Predictions of a model fitted to DFT for materials that may not exist (not first-principles results):

ML-r2SCAN+rVV10 gives a-Si₀.₆₁Al₀.₂₁B₀.₁₈O₀.₁₉N₁.₀₇₇ (remark: a learned potential made the glass) a density ρ of 2.91 g/cm³.

ML-r2SCAN+rVV10 predicts that the BaHfN₂(001) (P4/nmm)/hafnium nitride (100) (Fm3̄m) interface (remark: this method failed a lab check) has a W_sep of 1.16 J m⁻².

ML-r2SCAN+rVV10 predicts that Fe(110) on Ti-ended Ti3AlC2(0001) (312 MAX structure) (remark: this method failed a lab check) has a W_sep of 4.70 J m⁻².

ML-r2SCAN+rVV10 gives a dilute Ag impurity in hexagonal Sn [P6₃/mmc] a heat of solution with respect to the pure elemental solute of 0.80 eV.